Task: estimate the ML-r2SCAN result for As7 Ga8 Re1 in F-43m, #216.
Answer: average linear thermal expansion coefficient at room temperature 7 ppm/K

Task: estimate the ML-r2SCAN result for Au1 Co1 Ge1 O4 in R-3m, #166.
Answer: average linear thermal expansion coefficient at room temperature 6 ppm/K

Q: What does ML-r2SCAN+rVV10, quasi-harmonic to first order give for Al2 Ge1 In2 Te4 in C2, #5?
A: The direction-averaged linear expansion coefficient αL(300 K) computed with the r2SCAN functional is 7 ppm/K.

Task: estimate the ML-r2SCAN+U result for O4 Te1 Zr1 in I4_1/amd, #141.
Answer: average linear thermal expansion coefficient at room temperature 8 ppm/K

Q: What does ML-r2SCAN, quasi-harmonic to first order give for C1 O4 Zr3 in R-3m, #166?
A: The direction-averaged linear expansion coefficient αL(300 K) computed with the r2SCAN functional is 8 ppm/K.

Task: estimate the ML-r2SCAN, quasi-harmonic to first order result for Co4 Fe1 Ga1 in C2/m, #12.
Answer: direction-averaged linear expansion coefficient αL(300 K) computed with the r2SCAN functional 10 ppm/K

Q: What does ML-r2SCAN+rVV10 give for Ag2 Ga1 Se4 Tl1 in Pm, #6?
A: The average linear thermal expansion coefficient at room temperature is 10 ppm/K.

Task: estimate the ML-r2SCAN result for La2LuGaO6 in R3.
Answer: average linear thermal expansion coefficient at room temperature 9 ppm/K

Q: What does ML-r2SCAN, quasi-harmonic to first order give for B2 O4 Zn1 in Pnma, #62?
A: The direction-averaged linear expansion coefficient αL(300 K) computed with the r2SCAN functional is 5 ppm/K.

Task: estimate the ML-r2SCAN result for Sn in Fd-3m, #227.
Answer: average linear thermal expansion coefficient at room temperature 6 ppm/K

Q: What does ML-r2SCAN give for Ba3 O5 Zn2 in C2, #5?
A: The average linear thermal expansion coefficient at room temperature is 13 ppm/K.

Q: What does ML-r2SCAN, quasi-harmonic to first order give for CuNbCO5 in P21/c?
A: The direction-averaged linear expansion coefficient αL(300 K) computed with the r2SCAN functional is 7 ppm/K.

Task: estimate the ML-r2SCAN result for Ge3 O1 V5 in P6_3/mcm, #193.
Answer: average linear thermal expansion coefficient at room temperature 10 ppm/K

Task: estimate the ML-r2SCAN, quasi-harmonic to first order result for As2 Fe4 N3 Ta2 Y2 in P4mm, #99.
Answer: direction-averaged linear expansion coefficient αL(300 K) computed with the r2SCAN functional 8 ppm/K

Task: estimate the ML-r2SCAN+rVV10 result for Co2Ni3P3 in Pbam.
Answer: average linear thermal expansion coefficient at room temperature 11 ppm/K

Q: What does ML-r2SCAN, quasi-harmonic to first order give for Al3 Ca3 Sc3 Te17 Y3 in C2/c, #15?
A: The direction-averaged linear expansion coefficient αL(300 K) computed with the r2SCAN functional is 12 ppm/K.